Crystal  Functional  Remark  Conduction-band edge of Ba0.5Sr0.5HfO3 above that of BaHf0.75Sn0.25O3 [eV]
junction between BaHf0.75Sn0.25O3 and Ba0.5Sr0.5HfO3, pseudomorphic on SrSnO3(001)  an ML model of a dielectric-dependent hybrid+SOC  this method failed a lab check  -0.21